Machine-learning estimates, not calculations

[ML-estimated r2SCAN+rVV10] P213 RhSi(111) on Fm-3m BaF2(111) (remark: this method failed a lab check: work of separation): work of interfacial separation = 0.55 J/m^2
[ML-estimated r2SCAN+rVV10] La(001) on HfGeO4(001) (scheelite structure) (remark: this method failed a lab check: a work of adhesion's change between two substrates): work of separation (WoS) = 2.9 J/m^2
[ML-estimated r2SCAN+rVV10] hexagonal CrSb(101̄0) deposited on fcc Pt(100): work of interfacial separation = 3.4 J/m^2
[ML-estimated r2SCAN+rVV10] rock-salt TbN(100) deposited on trigonal BaMg₂Bi₂(0001): work of interfacial separation = 0.94 J/m^2
[ML-estimated r2SCAN+rVV10] P4/mbm Ta3B2(110) on P6/mmm LaGa2(10-12): work of interfacial separation = 3.12 J/m^2
[ML-estimated r2SCAN+rVV10] α-MoB(001) deposited on rhombohedral NaScO₂(101̄4) (remark: this method failed a lab check: work of separation): work of interfacial separation = 1.63 J/m^2
[ML-estimated r2SCAN+rVV10] fcc Ac(111) deposited on hexagonal AlB₂(101̄2): work of interfacial separation = 2.64 J/m^2
[ML-estimated r2SCAN+rVV10] Heusler Co₂MnGe(100) deposited on orthorhombic InGaN₂(100) [wurtzite (11-20)] (remark: this method failed a lab check: work of separation): work of interfacial separation = 3.09 J/m^2
[ML-estimated r2SCAN+rVV10] C15 YPt₂(100) deposited on defect chalcopyrite ZnAl₂Se₄(100) (remark: this method failed a lab check: work of separation): work of interfacial separation = 1.23 J/m^2
[ML-estimated r2SCAN+rVV10] orthorhombic PdSi(101) deposited on CrB-type TaB(001): work of interfacial separation = 3.98 J/m^2
[ML-estimated r2SCAN+rVV10] fcc Th(111) deposited on tetragonal MgF₂(100) (remark: this method failed a lab check: work of separation): work of interfacial separation = 0.7 J/m^2
[ML-estimated r2SCAN+rVV10] rutile RuO₂(110) deposited on hexagonal GaS(0001) (remark: this method failed a lab check: work of separation): work of interfacial separation = 0.36 J/m^2
[ML-estimated r2SCAN+rVV10] rhombohedral Bi₂Te₂Se(0001) deposited on rhombohedral TlBiS₂(0001): work of interfacial separation = 0.26 J/m^2
[ML-estimated r2SCAN+rVV10] trigonal ZrTe₂(0001) deposited on L12 NbRh₃(111): work of interfacial separation = 1.63 J/m^2
[ML-estimated r2SCAN+rVV10] cubic ErSb(100) deposited on cubic ZrIr₃(100): work of interfacial separation = 3.22 J/m^2
[ML-estimated r2SCAN+rVV10] rhombohedral Y₂C(0001) deposited on orthorhombic Ni₂Ge(100): work of interfacial separation = 2.99 J/m^2
[ML-estimated r2SCAN+rVV10] cubic GaN(100) deposited on orthorhombic Te₂SO₇(010): work of interfacial separation = 0.71 J/m^2
[ML-estimated r2SCAN+rVV10] cubic CsF(100) deposited on tetragonal LaOF(100): work of interfacial separation = 0.5 J/m^2
[ML-estimated r2SCAN+rVV10] tetragonal Nb₅Se₄(100) deposited on InSe(0001) (P6̄m2) (remark: this method failed a lab check: work of separation): work of interfacial separation = 0.17 J/m^2
[ML-estimated r2SCAN+rVV10] tetragonal WSi₂(101) deposited on orthorhombic CrB(010): work of interfacial separation = 4.38 J/m^2
[ML-estimated r2SCAN+rVV10] trigonal Ti₂O(011̄1) deposited on fcc Pb(111): work of interfacial separation = 1.72 J/m^2
[ML-estimated r2SCAN+rVV10] hexagonal NbN(101̄0) deposited on monoclinic TiO(201̄): work of interfacial separation = 3.82 J/m^2
[ML-estimated r2SCAN+rVV10] cubic LaS(100) deposited on orthorhombic Nb₂C(201): work of interfacial separation = 1.89 J/m^2
[ML-estimated r2SCAN+rVV10] I4/mmm Pa(101) on P63/mmc Pt2B(10-10): work of interfacial separation = 4.83 J/m^2
[ML-estimated r2SCAN+rVV10] P63mc ZnO(11-20) on P2/c ScTaO4(11-1): work of interfacial separation = 1.27 J/m^2
[ML-estimated r2SCAN+rVV10] marcasite-type NiSb₂(010) deposited on columbite CaNb₂O₆(010) (remark: this method failed a lab check: work of separation): work of interfacial separation = 0.47 J/m^2
[ML-estimated r2SCAN+rVV10] Cu(001)–BaO-terminated cubic perovskite-structured BaZrO₃(001) interface (remark: this method failed a lab check: a work of adhesion's change between two substrates): work of separation (WoS) = 0.81 J/m^2
[ML-estimated r2SCAN+rVV10] Ga(010)–TaN-terminated ε-Fe2N-structured Ta₂N(101̄1) interface (remark: this method has passed no lab check, and failed one on pairs that react): work of separation (WoS) = 2.31 J/m^2
[ML-estimated r2SCAN+rVV10] tetragonal Pt₃Ge(101) deposited on L12 VIr₃(111): work of interfacial separation = 4.37 J/m^2
[ML-estimated r2SCAN+rVV10] Fm-3m SrSe(100) on I4/mcm KN3(001): work of interfacial separation = 0.42 J/m^2
[ML-estimated r2SCAN+rVV10] Fm-3m TiN(100) on Ia-3d Y3Al5O12(100) (remark: this method failed a lab check: work of separation): work of interfacial separation = 1.14 J/m^2
[ML-estimated r2SCAN+rVV10] cubic Pd₃Sn(111) deposited on hexagonal MoN(112̄0): work of interfacial separation = 2.8 J/m^2